Machine-learning estimates, not calculations

1. I-42d ZnGeP2(100) on R-3m KPrO2(10-14): surrogate r2SCAN+rVV10 work of interfacial separation 0.8 J m⁻²
2. P6/mmm TaB2(10-12) on P63/mmc NiSb(10-11): surrogate r2SCAN+rVV10 work of interfacial separation 3.8 J m⁻²
3. Cmcm Pd3Te2(010) on P63/mmc Ru(10-10): surrogate r2SCAN+rVV10 work of interfacial separation 3.2 J m⁻²
4. tetragonal Hf2Ge(101) covered by cubic Fe(110): surrogate r2SCAN+rVV10 work of interfacial separation 3.4 J m⁻²
5. cubic K2O(111) covered by hexagonal Sr(0001): surrogate r2SCAN+rVV10 (remark: this method failed a lab check: work of separation) work of interfacial separation 0.5 J m⁻²
6. Cmcm ZrSi2(001) on Pmc21 AlGaN2(100) [wurtzite (11-20)]: surrogate r2SCAN+rVV10 (remark: this method failed a lab check: work of separation) work of interfacial separation 2.2 J m⁻²
7. cubic GeTe(110) covered by cubic Cs2TeCl6(110): surrogate r2SCAN+rVV10 work of interfacial separation 0.2 J m⁻²
8. AuCu3-type TmIn3(100) covered by orthorhombic HfSi(001): surrogate r2SCAN+rVV10 work of interfacial separation 2.1 J m⁻²
9. Fm-3m Cu(110) on Imma Zn2SnO4(001) [spinel (100)]: surrogate r2SCAN+rVV10 (remark: this method failed a lab check: work of separation) work of interfacial separation 1.8 J m⁻²
10. fcc Ag(110) covered by tetragonal TiH2(101): surrogate r2SCAN+rVV10 work of interfacial separation 1.6 J m⁻²
11. C2/m Pt3Si(110) on P-3m1 La2O2Se(0001): surrogate r2SCAN+rVV10 (remark: this method failed a lab check: work of separation) work of interfacial separation 1.5 J m⁻²
12. stannite Cu2CdSnTe4(101) covered by bcc W(110): surrogate r2SCAN+rVV10 (remark: this method failed a lab check: work of separation) work of interfacial separation 2.5 J m⁻²